Learned estimates of DFT results for possibly hypothetical materials (not simulated directly):

cubic RbBr (100) on a tetragonal ScPO4 (110) substrate by ML-r2SCAN+rVV10 (remark: this method failed a lab check) → work of separation 0.3 J/m²